compound & space group & system & theory & remark & result \\
\hline
1L ZrS2 on a Zr(0001) electrode & - & - & ML-r2SCAN+rVV10 & - & unrelaxed work of adhesion 3.31 J m⁻² \\
PdNi9(010) surface & Cmc21 & - & ML-r2SCAN & - & H adsorption energy (r2SCAN) -0.59 eV \\
Sr6InCr(AlO3)6 & R-3 & - & ML-r2SCAN+U & - & hole eff. mass 24.7 m_0 \\
Mg14MnCu & P-6m2 & - & ML-r2SCAN & - & formation energy 0.06 eV per atom \\
Nb2PS10 & P21212 & zinc on the sulfur site (Zn_S), Δμ at the growth limit of lowest defect ΔHf & ML-r2SCAN+rVV10 with HSE06 band edges & further charges may be stable & midgap formation energy 2.36 eV \\
AlAs1−xPx (x = 0.1875)/Al0.125Ga0.875As0.875Sb0.125 heterostructure on GaAs0.5625P0.4375(001) & - & - & ML-HSE06+SOC & this method failed a lab check & CBO (Al0.125Ga0.875As0.875Sb0.125 − AlAs0.8125P0.1875) 0.27 eV \\
Sc2FeNi4AlB2 & P4/mbm & - & ML-r2SCAN & - & incompressibility 168 GPa \\
Ni4Ag8Ge3Se2 & I-4m2 & - & ML-r2SCAN+rVV10 & - & incompressibility 103 GPa \\
Y5TaCu2BPt12 & R-3m & - & ML-HSE06 & - & predicted VBM–CBM gap 0.00 eV \\
LaZn5/InAs(100) Schottky junction & - & - & ML-r2SCAN with HSE06 band edges & this method failed a lab check & electron barrier height -0.63 eV \\
Fe3SbRuBr4O4 & P2/c & - & ML-r2SCAN+rVV10 & - & effective mass of electrons 8.5 m_0 \\
Ba3Sc4O9(11-20) surface & R-3c & - & ML-r2SCAN+rVV10 & - & surface energy σ 1.28 J m⁻² \\
H8C9N2O3 & Pc & - & ML-r2SCAN+rVV10 & - & hole eff. mass 6.4 m_0 \\
BaHgGeSe4 & Ama2 & - & ML-r2SCAN+rVV10 & - & predicted VBM–CBM gap 1.61 eV \\
Na5La3Sc2Ag2 & R-3m & (01-15) surface & ML-r2SCAN & - & surface energy σ 0.47 J m⁻² \\
amorphous SiAlON (34.6 at.% Si, 3 at.% Al, 39.9 at.% O and 22.5 at.% N) & - & - & ML-r2SCAN with HSE06's shift & a learned potential made the glass; this method failed a lab check & predicted Tauc band gap 5.46 eV \\